A machine-learned model estimated all of the following values to approximate the stated functional; they are not calculations or measurements. Some random noise has been added.

For the binding energy (separated minus paired, all defects neutral) of a pair of adjacent defects in SiGe (F-43m) comprising Zr at a site normally held by Ge and Li substituting for Si, ML-predicted HSE06 yields 2.21 eV.
According to ML-predicted HSE06, the binding energy (neutral pair relative to its separate neutral parts, positive if bound) for the nearest-neighbour pair of the Re_Si substitutional defect and P substituting for Ge in SiGe, ordered as zinc blende (the real alloy is random) equals 1.97 eV.
For an extra Au atom between lattice sites held at the vacancy-centred SnV cluster in germanium (remark: all defects neutral), the ML-predicted HSE06 interstitial-to-cluster binding energy is 3.49 eV.
Estimated capture energy (drop in energy on adding one neutral interstitial to the neutral cluster) for an extra F atom between lattice sites added to a vacancy with one C on neighbouring lattice sites in germanium (ML-predicted HSE06): 2.5 eV.
The attachment energy (one extra neutral interstitial joining a neutral cluster, positive if bound) for an extra N atom between lattice sites attached to a single Sb3V defect in germanium, according to ML-predicted HSE06, is 1.3 eV.
As for a vacancy decorated with three Se on adjacent substitutional sites in germanium with the Fe_i defect attached (remark: all defects neutral), the incremental interstitial binding energy with ML-predicted HSE06 comes out at about 2.44 eV.
Based on ML-predicted HSE06, the binding energy (cost of moving the two defects far apart, all species neutral) for SiGe, ordered as zinc blende (the real alloy is random) containing Br on the Ge sublattice and the Sn_Si substitutional defect as nearest neighbours is estimated at 0.52 eV.
With ML-predicted HSE06, the neutral binding energy (referenced to the two isolated neutral defects, positive if pairing is favoured) for O on the Ge sublattice immediately neighbouring the Nb_i defect in SiGe, ordered as zinc blende (the real alloy is random) is about 2.2 eV.
The cumulative binding energy for a vacancy with one Bi and three In on neighbouring lattice sites in Ge (remark: all defects neutral), according to ML-predicted HSE06, is 4.28 eV.
The short answer is that the ML-predicted HSE06 incremental interstitial binding energy for a vacant site bordered by one Ga in substitutional positions in Ge (Fd-3m) after capturing W at an interstitial site (remark: all defects neutral) is 3.5 eV.
According to ML-predicted HSE06, the interstitial-to-cluster binding energy for an interstitial Au atom added to the Bi3V cluster in Si (remark: all defects neutral) equals 1.90 eV.
We report the ML-predicted HSE06 neutral-pair binding energy (positive when the pair is more stable than its separate neutral parts) for an extra O atom between lattice sites paired with a single Ta atom replacing Ge at nearest-neighbour distance in Ge as 1.71 eV.
